Surrogate-model predictions

MoB2(10-14) with a TmAu(110) overlayer / ML-r²SCAN+rVV10 / work per unit area to separate the interface into two free surfaces 2.83 J m⁻²
Ce(001) coating on W2C(111) (ζ-Fe2N structure) / ML-r²SCAN+rVV10 (remark: this method has passed no lab check, and failed one on pairs that react) / reversible work per unit area to separate the interface into two free surfaces 3.72 J m⁻²
ThIr5(10-10) with an YPd3(110) overlayer / ML-r²SCAN+rVV10 / work per unit area to separate the interface into two free surfaces 3.39 J m⁻²
CuGaS2(101) with a SrCl2(111) overlayer / ML-r²SCAN+rVV10 / work per unit area to separate the interface into two free surfaces 0.29 J m⁻²
Nb2Se(100) with a Cu2GeTe3(010) overlayer / ML-r²SCAN+rVV10 / work per unit area to separate the interface into two free surfaces 1.24 J m⁻²
MnIr(112) with a ZrSi2(001) overlayer / ML-r²SCAN+rVV10 / work per unit area to separate the interface into two free surfaces 3.58 J m⁻²
KI(100) with a Pt(100) overlayer / ML-r²SCAN+rVV10 (remark: this method failed a lab check: work of separation) / work per unit area to separate the interface into two free surfaces 0.79 J m⁻²
Nb2GaC(0001) with a TiIr3(100) overlayer / ML-r²SCAN+rVV10 / work per unit area to separate the interface into two free surfaces 6.5 J m⁻²
Ta(110) coating on LiAlO2(100) (γ-LiAlO2 structure) / ML-r²SCAN+rVV10 (remark: this method failed a lab check: a work of adhesion's change between two substrates) / reversible work per unit area to separate the interface into two free surfaces 1.21 J m⁻²
Fe3Si(100) with a SrPd5(0001) overlayer / ML-r²SCAN+rVV10 / work per unit area to separate the interface into two free surfaces 4.47 J m⁻²
FeSe2(001) with a PtF4(100) overlayer / ML-r²SCAN+rVV10 / work per unit area to separate the interface into two free surfaces 1.6 J m⁻²
TiAl3(112) with an AuSn(0001) overlayer / ML-r²SCAN+rVV10 / work per unit area to separate the interface into two free surfaces 2.53 J m⁻²